None of the values below was calculated or measured; each is a machine-learned estimate of what the named method would yield. Some random noise has been added.

Q: What is the ML-estimated r2SCAN best-site segregation energy for the a-Lu2O3/Ge(001) heterointerface hosting substitutional Se (remark: an idealized interface; a learned potential made the glass)? A: about -0.8 eV.
In the ML-estimated r2SCAN description of an extra B atom between lattice sites at the a-Si0.7Ge0.3O2/Si(001) interface (remark: an idealized interface; a learned potential made the glass), the segregation energy is about -3.5 eV.
If ML-estimated r2SCAN is used for an interstitial Cr atom at the interface of Mo3Si (A15) on SiGe(110) (remark: an idealized interface), the resulting segregation energy is -2.3 eV.
Going by ML-estimated r2SCAN, the best-site segregation energy for the Ag interstitial located at the Si(111)/WNi4 boundary (remark: an idealized interface) should be -2.0 eV.
If ML-estimated r2SCAN is used for a single Zn interstitial at the interface of Si(001) with an overlayer of ScNiSi (remark: an idealized interface), the resulting dopant segregation energy is about -1.7 eV.
For Ge at a site normally held by Si sitting between the YGa6 film and the Si(111) surface (remark: an idealized interface), the ML-estimated r2SCAN solute segregation energy (energy with the dopant at its preferred interface site less that with it in the semiconductor) is about -0.2 eV.
For a system consisting of interstitial Hf at the interface between NiSi2 and Si(110) (remark: an idealized interface), the ML-estimated r2SCAN interfacial dopant segregation energy is -2.4 eV.
This section concerns one B atom in place of a host Si atom at the Nb/SiGe(001) interface (remark: an idealized interface), whose dopant segregation energy in ML-estimated r2SCAN is -0.8 eV.
Question: For interstitial B in the interfacial region of Pd2Ge/Si(111) (remark: an idealized interface), what is the best-site segregation energy in ML-estimated r2SCAN? Answer: about -2.21 eV.
With the ML-estimated r2SCAN functional, the best-site segregation energy (interface minus semiconductor interior) for one Hf atom in an interstitial position at the junction of Yb and SiGe(110) (remark: an idealized interface) works out to about -2.09 eV.
Q: What is the ML-estimated r2SCAN segregation energy per dopant atom for Be on the Si sublattice at the interface of Hf5Ge3 on Si(110) (remark: an idealized interface)? A: -2.1 eV.
If ML-estimated r2SCAN is used for the B_Si substitutional defect at the interface between Nb3Ga2 and Si(110) (remark: an idealized interface), the resulting segregation energy is -0.6 eV.
Next is a-Ga0.9Al0.1O1.5 on Si(001) with the W_i defect at the interface (remark: an idealized interface; a learned potential made the glass), where ML-estimated r2SCAN puts the interfacial segregation energy at about -0.1 eV.
Within the ML-estimated r2SCAN approximation, the interface segregation energy (lowest-energy interface site minus semiconductor bulk site) for P substituting for Ge at the Ge(110) face beneath a layer of CaSi (remark: an idealized interface) takes the value -1.24 eV.
